1. RaAs2H6 (R3m): ML-r²SCAN+rVV10 electron effective mass along c 0.48 m_0
2. LaZrSbO6 (P42nm): ML-r²SCAN+U electron effective mass along c 0.81 m_0
3. CsRbSr2Bi2 (P4mm): ML-r²SCAN+rVV10 electron effective mass along c 0.204 m_0
4. Cs3LiCr4F24 (P1): ML-r²SCAN+U electron effective mass along c 19.4 m_0
5. MgSb2Sr2 (Ibam): ML-r²SCAN+rVV10 electron effective mass along c 0.43 m_0
6. RbTl2BiBr6 (R3): ML-r²SCAN+rVV10 electron effective mass along c 1.65 m_0
7. CoH20C24N5O9 (Cc): ML-r²SCAN+rVV10 electron effective mass along c 5.8 m_0
8. LiNaTe (Pnma): ML-r²SCAN+rVV10 electron effective mass along c 0.244 m_0